Surrogate-model predictions for possibly hypothetical materials:

| Compound | Space group | Theory | Abbe's number |
|---|---|---|---|
| YbKBr$_{3}$ | Pnma, no. 62 | ML-r2SCAN+rVV10 shifted to the HSE06 gap | 22.2 |